Machine-learning estimates, not calculations

Calculations on a complex of an yttrium-for-zinc substitution and a germanium-for-zinc substitution in monoclinic indium gallium zinc oxide (InGaZnO₄) in No. 10 (an ordered alloy) with ML-estimated HSE06 (remark: shallow levels aren't counted) yield an ε(3+/+) − E_v of 2.94 eV.
With ML-estimated HSE06, we obtain for a complex of a calcium-for-indium substitution and a beryllium-for-indium substitution in bixbyite In₂O₃ (remark: shallow levels aren't counted) an ε(+/0) − E_v of 0.75 eV.
Calculations on Lu on C's site next to interstitial O in 4H-SiC in P63mc with ML-estimated HSE06 (remark: shallow levels aren't counted) yield an ε(2+/+) − E_v of 0.78 eV.
With ML-predicted HSE06, we obtain for a complex of a zirconium-for-aluminum substitution and a tellurium-for-nitrogen substitution in wurtzite AlN (remark: shallow levels aren't counted) an ε(0/-) − E_v of 5.34 eV.